ML estimates:

Br4 Mo4 Ta1 (space group I4/m), (231)-oriented surface | ML-r2SCAN | surface energy per unit area 0.14 J m-2
ZrPt5Al (space group R3m), (02-21) surface | ML-r2SCAN | surface energy per unit area 1.96 J m-2
Hf1 La5 Se8 (space group Immm), (123)-oriented surface | ML-r2SCAN | surface energy per unit area 0.49 J m-2
B4 Cr1 Sm1 (space group Cmmm), (133)-oriented surface | ML-r2SCAN | surface energy per unit area 2.46 J m-2